amorphous Si80Al20 oxide; ML-r2SCAN (remark: a learned potential made the glass); formation energy E_f: -2.93 eV atom⁻¹
Ca3In2Si3O12 (Ia-3d), La on Ca's site; ML-DD-RSH-CAM (remark: further charges may be stable); (0/-) acceptor level above the valence band: 7.27 eV
monoclinic MgSO₄·H₂O (C2/c), substitutional Br impurity at the O site, under the most favorable growth conditions for the defect; ML-r2SCAN with HSE06 band edges (remark: further charges may be stable); formation energy ΔEf with the Fermi level at the center of the bandgap: 2.89 eV
junction between SrSnO₃ and CaTiO₃ on a (001) SrTiO₃ substrate; an ML model of a dielectric-dependent hybrid + spin-orbit coupling (remark: this method failed a lab check); VBO (SrSnO₃ relative to CaTiO₃): -0.82 eV
AuCu₃/CdTe(110) Schottky contact; ML-r2SCAN; interfacial energy: 0.87 J/m²
(10-10) hexagonal Cu₅Ni surface (P-62m); an ML model of the study of adsorption in HSE06 (starting from r2SCAN's structures); oxygen adsorption energy calculated with the HSE06 hybrid functional: 0.85 eV
Ag2TeCl6 (P42/mnm); ML-r2SCAN0 (remark: without LO-TO splitting); highest optical phonon frequency at Γ: 294 cm-1
melt-quenched amorphous titanium phosphorus zirconium oxynitride (P/(Ti+P+Zr) = 0.29, Zr/(Ti+P+Zr) = 0.17, N/(N+O) = 0.12); ML-r2SCAN+rVV10 (remark: a learned potential made the glass); ΔEf: -2.93 eV atom⁻¹
monoclinic ordered CaSnAs₀.₅P₁.₅ (C2); ML-r2SCAN; high-frequency dielectric constant: 8.5
Dy2PdGeO6 (P42/mnm), Dy migration by the vacancy mechanism, charge: 2, path: the easiest; ML-HSE06 on a learned potential's paths; migration energy ΔEm: 2.84 eV
KTi7H7N12 (Pm); ML-HSE06 with spin-orbit coupling where it matters, averaged at 300 K, over all directions; direction-averaged hole mass from HSE06: 1.24 m₀
junction between In₀.₆₈₇₅Al₀.₃₁₂₅As₀.₃₁₂₅P₀.₆₈₇₅ and In₀.₇₅Ga₀.₂₅P₀.₆₂₅Sb₀.₃₇₅ on a (001) InP substrate; ML-HSE06 + spin-orbit coupling (remark: this method failed a lab check); CBO (In₀.₇₅Ga₀.₂₅P₀.₆₂₅Sb₀.₃₇₅ relative to In₀.₆₈₇₅Al₀.₃₁₂₅As₀.₃₁₂₅P₀.₆₈₇₅): -0.21 eV
Sc3GaS6 (R-3); ML-r2SCAN and r2SCAN+rVV10; ε(0): 20.1
triclinic Y₄Hf₃O₁₂ (P-1); ML-r2SCAN+rVV10; average linear thermal expansivity at T = 300 K: 6.8 ×10⁻⁶ K⁻¹
P30H22 (P-1); ML-r2SCAN+rVV10; predicted band gap: 2.73 eV
melt-quenched amorphous zirconium barium oxynitride (Ba/(Zr+Ba) = 0.28, N/(N+O) = 0.16); ML-r2SCAN with HSE06's shift (remark: a learned potential made the glass; this method failed a lab check); predicted band gap energy by the Tauc method: 3.79 eV
Dy12GeO20 (I23); ML-r2SCAN; ε(0): 17.3
BaCaAl2O4 (P-421m); ML-r2SCANh; ε(0): 12.0
orthorhombic Y₂ZrBe₁₂Zn₄ (Pnma); ML-r2SCAN; incompressibility: 110 GPa
melt-quenched amorphous Si₀.₀₉As₀.₀₇S₀.₈₄; an ML model of a learned potential; mass density: 2.02 g/cc
orthorhombic La₂CrN₃ (Pbca); ML-r2SCAN; heat of formation: -1.32 eV atom⁻¹
melt-quenched amorphous In₀.₆₁Si₀.₃₁Ca₀.₀₈O₁.₆₁₅; ML-r2SCAN+rVV10 (remark: a learned potential made the glass); modulus of elasticity in tension: 91 GPa
P42/mnm MoO2(101) on Fm-3m Cs2PbCl6(100); ML-r2SCAN+rVV10 with HSE06 band edges (remark: this method failed a lab check); barrier height ΦBn: 0.35 eV
SiO₂/HfO₂ (amorphous, oxide dipole layer with C/Mg = 50/50); ML-r2SCAN (remark: a learned potential made the glass; this method failed a lab check; the HfO2 is largely crystalline); threshold-voltage change (ΔVTH): -0.433 V
monoclinic LiIn₂N₂ (Pm); ML-r2SCAN; clamped-ion permittivity ε∞ computed with the r2SCAN functional: 8.3
Cr(110)/V₂O₅(001); ML-r2SCAN+rVV10 with HSE06 band edges; barrier height ΦBn: 0.34 eV
junction between In₀.₂₅Ga₀.₇₅As₀.₁₈₇₅Sb₀.₈₁₂₅ and In₀.₈₇₅Ga₀.₁₂₅As₀.₆₈₇₅Sb₀.₃₁₂₅ on a (110) GaSb substrate; ML-HSE06 + spin-orbit coupling (remark: this method failed a lab check); CBO (In₀.₈₇₅Ga₀.₁₂₅As₀.₆₈₇₅Sb₀.₃₁₂₅ relative to In₀.₂₅Ga₀.₇₅As₀.₁₈₇₅Sb₀.₈₁₂₅): -0.47 eV
Tc3Al2 (P4/nmm); ML-r2SCAN (remark: without LO-TO splitting); highest optical phonon frequency at Γ: 414 cm-1
junction between Ga₀.₆₈₇₅Al₀.₃₁₂₅As and Al₀.₄₃₇₅In₀.₅₆₂₅P on a (001) GaAs substrate; ML-HSE06 + spin-orbit coupling (remark: this method failed a lab check); VBO (Al₀.₃₁₂₅Ga₀.₆₈₇₅As relative to In₀.₅₆₂₅Al₀.₄₃₇₅P): 0.53 eV
monoclinic BaBi₂B₄O₁₀ (P2₁/c), substitutional Hf impurity at the Bi site; ML-HSE06 (remark: further charges may be stable); (+/0) donor level above the valence band: 3.62 eV
Nb5Ru3 (P4/mmm), (001) surface; ML-r2SCAN; work function Φ: 3.71 eV
monolayer TiS3 on PdTe2; ML-r2SCAN+rVV10; rigid work of separation: 0.32 J/m²